ZnCdHgTe3 (space group I4/mmm)
functional: ML-HSE06 with spin-orbit coupling where it matters, over all directions
mean electron mass: 0.107 electron masses

glassy zirconium aluminum oxynitride (Zr0.9Al0.1O1.418N0.355)
functional: ML-r²SCAN+rVV10
remark: a learned potential made the glass
density: 5.37 g/cm³

KCaCoRh2O5 (space group Pnma)
functional: ML-r2SCAN
mean electron mass: 2.27 electron masses

MnNbTe4 (2L)
functional: ML-r²SCAN+rVV10
remark: this method failed a lab check
work of separation: 0.372 J/m²

Ta3Ti2FePt2 (space group Pnma)
functional: ML-PBEsol
resistivity at 300 K: 87 μΩ cm

zinc-blende BN(110) with a CoSi2(110) overlayer
functional: ML-r²SCAN+rVV10
remark: this method failed a lab check
work of separation: 1.41 J/m²

P63/mmc Cr2AlC(0001) on F-43m BAs(110), fit 3
functional: ML-r²SCAN+rVV10
remark: this method failed a lab check
work of separation: 3.51 J/m²

Al0.125Ga0.875P/Al0.3125Ga0.6875As0.25P0.75 on In0.125Ga0.875P(001)
functional: ML-HSE06+SOC
remark: this method failed a lab check
hole barrier from the first layer into the second: -0.02 eV

monolayer Bi2Se3 on Pt3Sn(111)
functional: ML-r²SCAN+rVV10
unrelaxed work of separation: 0.83 J/m²

Lu2O3 (space group P-3m1), N on O's site
functional: ML-HSE06
remark: further charges may be stable
transition level above valence band (0/-1): 1.99 eV

Sr2Na2SeSF2 (space group Pmma)
functional: ML-r2SCAN
electronic permittivity by r2SCAN: 3.45

RhNiB4 (space group R-3m), (01-12) facet
functional: an ML model of the study of adsorption in HSE06 (starting from r²SCAN's structures)
adsorption energy of H by HSE06: -0.70 eV